Please note that all values here are machine-learned estimates of the indicated method's results, not actual calculations or measurements. Some random noise has been added.

Here the defect-defect binding energy for AlAs (F-43m) in which a vacancy on the As sublattice has captured one Ta atom in an interstitial position (remark: all defects neutral) is given by ML-estimated HSE06 as 2.5 eV.
With ML-estimated HSE06, the binding energy (drop in energy from two distant neutral defects to one neutral pair) for the product of interstitial H falling into the Cu monovacancy in cuprite Cu2O is 3.0 eV.
For the Ta interstitial in the first coordination shell of a vacancy on the W sublattice in bulk 2H-WS2, the pair stabilization energy (energy saved by combining two neutral defects into a neutral complex) expected from ML-estimated HSE06 is about 6.40 eV.
For one Co atom in an interstitial position immediately neighbouring the Zn_i defect in zinc-blende ZnSe, the pair dissociation energy (energy needed to split the neutral pair into isolated neutral defects) expected from ML-estimated HSE06 is 1.4 eV.
In the case of the 1NN complex of one Zr atom in place of a host Hf atom with an interstitial Sc atom in HfSiO4 (I41/amd), the association energy (energy released on pairing, with all species neutral) from ML-estimated HSE06 is about 1.3 eV.
The entry for orthorhombic Si2N2O containing the W_Si substitutional defect and the Pd-on-N substitution as nearest neighbours (remark: all defects neutral) records the ML-estimated HSE06 binding energy as 1.2 eV.
The predicted neutral-pair binding energy for the nearest-neighbour configuration of Hf substituting for Zr and one Bi atom in place of a host O atom in zircon, ZrSiO4, using ML-estimated HSE06, is about -0.5 eV.
The ML-estimated HSE06 prediction for the neutral-state binding energy of an interstitial Ta atom next to Si on the O sublattice in ZrO2 is about 2.6 eV.
Within ML-estimated HSE06, the pair binding energy for Cu2O (Pn-3m) containing Ga at a site normally held by Cu and one vanadium atom in place of a host Cu atom as nearest neighbours (remark: all defects neutral) comes to 1.99 eV.
At the ML-estimated HSE06 level, the pairwise binding energy for SiC (F-43m) in which the V_Si defect has captured the Ni_i defect (remark: all defects neutral) is 6.60 eV.
In ML-estimated HSE06, the neutral-state binding energy associated with the nearest-neighbour configuration of an interstitial Cr atom and one Be atom in place of a host Zr atom in Hf0.5Zr0.5O2 in hafnia's polar orthorhombic form, with Hf and Zr in alternate (001) planes is 6.5 eV.
